# Machine-learning estimates

CI3LiN2Sr2 in Fd-3m, at a temperature of 300 K
functional: ML-r2SCAN
Wigner coherence term as a percentage of total κL: 32.4

CsLuTe3Zn in Cmcm, at a temperature of 300 K
functional: ML-r2SCAN+rVV10
Wigner coherence term as a percentage of total κL: 6.0

RbSnTe3 in P-1, at a temperature of 300 K
functional: ML-r2SCAN+rVV10
Wigner coherence term as a percentage of total κL: 16.8

FeO6SbSr2 in C2/m, at a temperature of 300 K
functional: ML-r2SCAN
Wigner coherence term as a percentage of total κL: 16.6

AsFe3S3 in P63/m, at a temperature of 300 K
functional: ML-r2SCAN+rVV10
Wigner coherence term as a percentage of total κL: 4.0

Np2VCrNiAgS8 in P1, at 300 K
functional: ML-r2SCAN
Wigner coherence term as a percentage of total κL: 12.1

Ca4O7Zn2 in R3m, at a temperature of 300 K
functional: ML-r2SCAN+U
Wigner coherence term as a percentage of total κL: 18.2

F2OTe in Pca21, at a temperature of 300 K
functional: ML-r2SCAN
Wigner coherence term as a percentage of total κL: 24.4

Ga2N2O3SiSr in P212121, at a temperature of 300 K
functional: ML-r2SCAN
Wigner coherence term as a percentage of total κL: 27.5

Li3S2Se2V in Cmm2, at a temperature of 300 K
functional: ML-r2SCAN
Wigner coherence term as a percentage of total κL: 5.7

CrCs8FN9O5 in P21/m, at a temperature of 300 K
functional: ML-r2SCAN+rVV10
Wigner coherence term as a percentage of total κL: 40.0

N3Sr2V in C2/c, at a temperature of 300 K
functional: ML-r2SCAN
Wigner coherence term as a percentage of total κL: 21.1

BaO8Ta3 in P-1, at a temperature of 300 K
functional: ML-r2SCAN+U
Wigner coherence term as a percentage of total κL: 12.8

Cl6Mg2Mn in P-31m, at a temperature of 300 K
functional: ML-r2SCAN+U
Wigner coherence term as a percentage of total κL: 6.5

ZnTiNb2O8 in C2/c, at 300 K
functional: ML-r2SCAN
Wigner coherence term as a percentage of total κL: 21.8

EuMgRb2S6SmZn in Cm, at a temperature of 300 K
functional: ML-r2SCAN+rVV10
Wigner coherence term as a percentage of total κL: 7.3

CuKSe4Sm2 in Cmcm, at a temperature of 300 K
functional: ML-r2SCAN+rVV10
Wigner coherence term as a percentage of total κL: 7.5

AgCdGaS3 in Cm, at 300 K
functional: ML-r2SCAN
Wigner coherence term as a percentage of total κL: 7.4

Ge3LiSb3 in Cmmm, at a temperature of 300 K
functional: ML-r2SCAN
Wigner coherence term as a percentage of total κL: 4.7

FrH3P2O6 in P-1, at 300 K
functional: ML-r2SCAN
Wigner coherence term as a percentage of total κL: 43.5

ordered Al0.5Ga0.5Se in P3m1, at a temperature of 300 K
functional: ML-r2SCAN
Wigner coherence term as a percentage of total κL: 0.0

AlK6Sb3 in I-43m, at a temperature of 300 K
functional: ML-r2SCAN+rVV10
Wigner coherence term as a percentage of total κL: 22.0

ordered Cs0.5K0.5B3S5 in I-4, at a temperature of 300 K
functional: ML-r2SCAN
Wigner coherence term as a percentage of total κL: 19.6

ClCr3Dy7O13 in P21, at a temperature of 300 K
functional: ML-r2SCAN+U
Wigner coherence term as a percentage of total κL: 27.9

AgBaSe3Y in Cmcm, at a temperature of 300 K
functional: ML-r2SCAN+rVV10
Wigner coherence term as a percentage of total κL: 7.7

ordered Ba0.5Ca0.5Be2As2 in P-1, at a temperature of 300 K
functional: ML-r2SCAN
Wigner coherence term as a percentage of total κL: 3.2

Mg3MoO6 in R-3, at 300 K
functional: ML-r2SCAN
Wigner coherence term as a percentage of total κL: 28.7

LiO4PSr in P1, at a temperature of 300 K
functional: ML-r2SCAN
Wigner coherence term as a percentage of total κL: 17.4

F7KMnZr in Pnna, at a temperature of 300 K
functional: ML-r2SCAN
Wigner coherence term as a percentage of total κL: 51.6

Al2FrH11Mg2 in R-3, at a temperature of 300 K
functional: ML-r2SCAN
Wigner coherence term as a percentage of total κL: 6.6

CrF12LuMoV in P21, at a temperature of 300 K
functional: ML-r2SCAN+U
Wigner coherence term as a percentage of total κL: 19.0

Ni2ScInO6 in R3, at 300 K
functional: ML-r2SCAN+U
Wigner coherence term as a percentage of total κL: 2.6